Estimates, from a fitted model

Columns: ML-estimated bulk modulus [gigapascals]; ML-estimated thermal conductivity k [W/(m K)]; ML-estimated linear thermal expansion coefficient [10⁻⁶/K]; ML-estimated Debye θ [K]
EuFe2As1.3P0.7: 48.2 3.11 15.6 268
intermetallic Ce3Mn: 28.1 3.81 13.7 152
rubidium strontium fluoride: 42.7 2.37 22.0 295
rhenium tungsten oxide (Re0.24W0.76O3): 115 4.38 5.4 354
intermetallic Ti0.98Ga0.02: 105 18.9 8.7 409